Approximate values from a learned model for possibly hypothetical materials.

formula & method & interfacial contact potential [eV] \\
\hline
Li(100) grown on TiRe(110) & ML-r2SCAN+rVV10 & -1.8 \\
CuMnAs(110) grown on Ti5Si3(10-10), fit 2 & ML-r2SCAN+rVV10 & 0.6 \\
Im-3m Nb(111) on P4/mmm MnIr(101) & ML-r2SCAN+rVV10 & -1.2 \\
Im-3m W(110) on Pm-3m YPd3(111) & ML-r2SCAN+rVV10 & 0.8 \\
Nb2Se(001) grown on VB(010) & ML-r2SCAN+rVV10 & -0.2 \\
Pmmn CuTe(001) on R-3m PdCoO2(01-15) & ML-r2SCAN+rVV10 & -0.1 \\
Fm-3m Pb(110) on P63/mmc Cr2AlC(0001) & ML-r2SCAN+rVV10 & -0.8 \\
ZrB2(11-20) grown on WB2(0001), fit 3 & ML-r2SCAN+rVV10 & -0.8 \\
Ir2Si(001) grown on Ru(10-10) & ML-r2SCAN+rVV10 & 0.2 \\
I4/mmm TiAl3(001) on Fd-3m LaRh2(100) & ML-r2SCAN+rVV10 & 0.4 \\
Fd-3m LaRu2(100) on Pm-3m CuAu3(111) & ML-r2SCAN+rVV10 & -1.6 \\
Hf3Te2(001) grown on Cr(110) & ML-r2SCAN+rVV10 & -0.7 \\